Surrogate-model predictions

Task: estimate the ML-predicted r²SCAN+rVV10 result for YSb(100) grown on PtGe<sub>2</sub>(010).
Answer: W<sub>sep</sub> 1.18 J/m2

Task: estimate the ML-predicted r²SCAN+rVV10 result for IrSi(011) grown on Zr<sub>3</sub>Ge(100).
Answer: W<sub>sep</sub> 4.31 J/m2

Task: estimate the ML-predicted r²SCAN+rVV10 result for SnO(001) grown on PtGeSe(100).
Answer: W<sub>sep</sub> 0.56 J/m2

Q: What does ML-predicted r²SCAN+rVV10 give for TiGa<sub>3</sub>(001) grown on Li<sub>3</sub>N(10-10) (remark: this method failed a lab check: work of separation)?
A: The W<sub>sep</sub> is 1.98 J/m2.

Q: What does ML-predicted r²SCAN+rVV10 give for Cs(100) grown on LaRu<sub>2</sub>(100)?
A: The W<sub>sep</sub> is 0.9 J/m2.

Q: What does ML-predicted r²SCAN+rVV10 give for LiGa(100) grown on BP(100) (remark: this method failed a lab check: work of separation)?
A: The W<sub>sep</sub> is 2.48 J/m2.

Task: estimate the ML-predicted r²SCAN+rVV10 result for ScPd<sub>3</sub>(110) grown on Gd<sub>2</sub>BiO<sub>2</sub>(101).
Answer: W<sub>sep</sub> 1.88 J/m2

Q: What does ML-predicted r²SCAN+rVV10 give for Ni<sub>3</sub>Sn<sub>4</sub>(100) grown on Ag(100)?
A: The W<sub>sep</sub> is 2.03 J/m2.

Task: estimate the ML-predicted r²SCAN+rVV10 result for P63/mmc Hf(0001) on Pnma LaYO3(100) (remark: this method failed a lab check: work of separation).
Answer: W<sub>sep</sub> 2.21 J/m2

Q: What does ML-predicted r²SCAN+rVV10 give for TiAl(101) grown on GdScO<sub>3</sub>(100) (remark: this method failed a lab check: work of separation)?
A: The W<sub>sep</sub> is 1.87 J/m2.

Task: estimate the ML-predicted r²SCAN+rVV10 result for TaB<sub>2</sub>(0001) grown on AcH<sub>2</sub>(110).
Answer: W<sub>sep</sub> 1.92 J/m2

Q: What does ML-predicted r²SCAN+rVV10 give for FeAs<sub>2</sub>(001) grown on MnO<sub>2</sub>(100)?
A: The W<sub>sep</sub> is 1.37 J/m2.